Estimated by a model fitted to DFT

1. hexagonal La2O3 (P-3m1), S on O's site next to Zr on La's site: ML-predicted HSE06 pair binding energy (> 0 is attractive) for S_O[4+] + Zr_La[1+] → (S_O–Zr_La)[5+] 0.58 eV
2. 4H-SiC (P63mc), Al on Si's site next to Te on C's site: ML-predicted HSE06 pair binding energy (> 0 is attractive) for Al_Si[1-] + Te_C[2+] → (Al_Si–Te_C)[1+] 1.36 eV
3. α-quartz SiO2, interstitial H diffusion, charge state +1: surrogate r²SCAN migration barrier 0.59 eV
4. zinc-blende GaP, Te substitutional on P complexed with a Fe substitutional on Ga (Te_P–Fe_Ga): surrogate HSE06 pair binding energy (> 0 is attractive) for Fe_Ga[0] + Te_P[1+] → (Fe_Ga–Te_P)[1+] 0.23 eV